Output of a DFT surrogate for known or invented materials.

compound  method  remark  predicted Tauc gap [eV]
amorphous 30.7Ta2O5–43.8HfO2–15.3Nb2O5–10.2CaO (mol%)  ML-r²SCAN with HSE06's shift  a learned potential made the glass; this method failed a lab check  4.5
a-Sb22Ge10Se51Te17  ML-r²SCAN with HSE06's shift  a learned potential made the glass; this method failed a lab check  1.2
amorphous Ga41Sn40Ta19 oxide  ML-r²SCAN with HSE06's shift  a learned potential made the glass; this method failed a lab check  3.5
a-Ge40Se34Al26  ML-r²SCAN with HSE06's shift  a learned potential made the glass; this method failed a lab check  1.2